## SrMgSn (space group F-43m)
ML-r2SCAN+SOC results
linear-in-k valence-band spin-splitting parameter: 0.1200 eV Å

## Au$_{5}$GaTe (space group P4/mmm)
ML-r2SCAN results
modulus of elasticity: 44.2 GPa